Crystal; Symmetry; Theory; Resistivity times mean free path along best axis [×10⁻¹⁶ Ω m²]
ScZr₁₂Al₃; P4/mmm; ML-r2SCAN meta-GGA; 16.6